Approximate values from a learned model for real and hypothetical materials (not calculations).

compound	space group	case	theory	result
S₅TiY₂	Pnma	at 300 kelvin	ML-r2SCAN	lattice thermal conductivity without isotope scattering 3 W/mK
C₅H₇N₅O₆	P1̄	at 300 kelvin	ML-r2SCAN	lattice thermal conductivity without isotope scattering 1.8 W/mK
F₆LaPbRb	Imm2	at 300 kelvin	ML-r2SCAN+U	lattice thermal conductivity without isotope scattering 1.2 W/mK
CdAl2Se4	I-42m	at 300 K	ML-r2SCAN+rVV10	lattice thermal conductivity without isotope scattering 7 W/mK
Cs₂GaInTe₄	Pmn2₁	at 300 kelvin	ML-r2SCAN+rVV10	lattice thermal conductivity without isotope scattering 0.5 W/mK
Al₂Ba₃O₆	C2/c	temperature: 300	ML-r2SCAN	κ_L (avg., isotopically pure, 300 K, r2SCAN-BTE) 1.5 W/mK
AcS₃Sb	P2₁/m	at 300 kelvin	ML-r2SCAN	lattice thermal conductivity without isotope scattering 1.5 W/mK
Ag2ZnPdF6	P2/m	at 300 K	ML-r2SCAN	lattice thermal conductivity without isotope scattering 1.1 W/mK
BCuHg₂S₄	I4̄	-	ML-r2SCAN	κ_L (avg., isotopically pure, 300 K, r2SCAN-BTE) 0.8 W/mK
C₄H₆N₄O	P2₁/c	-	ML-r2SCAN	κ_L (avg., isotopically pure, 300 K, r2SCAN-BTE) 2.0 W/mK
SrLu2O4	Fd-3m	at 300 K	ML-r2SCAN	lattice thermal conductivity without isotope scattering 12 W/mK
Cr2GeO5	P-3m1	at 300 K	ML-r2SCAN+rVV10	lattice thermal conductivity without isotope scattering 37 W/mK
ClHoO₄W	P1̄	at 300 kelvin	ML-r2SCAN	lattice thermal conductivity without isotope scattering 2.1 W/mK
As₂SeSr₄	F222	at 300 kelvin	ML-r2SCAN	lattice thermal conductivity without isotope scattering 1.2 W/mK
In₁₀Pb₅S₈Se₁₂	Fmm2	at 300 kelvin	ML-r2SCAN	lattice thermal conductivity without isotope scattering 0.6 W/mK
2H delafossite CrCuO₂	-	at 300 kelvin	ML-r2SCAN+U	lattice thermal conductivity without isotope scattering 73 W/mK